Estimates for ideal, clean interfaces

| compound | theory | remark | work of separation W$_{sep}$ [J/m2] |
|---|---|---|---|
| Sn (100) [I4$_1$/amd] on a NaN$_3$ (11$\bar{2}$0) [R$\bar{3}$m] substrate | ML-estimated r2SCAN+rVV10 | this method failed a lab check: work of separation | 0.29 |
| NiS (11$\bar{2}$0) [R3m] on a CuAl$_2$ (101) [I4/mcm] substrate | ML-estimated r2SCAN+rVV10 | - | 1.96 |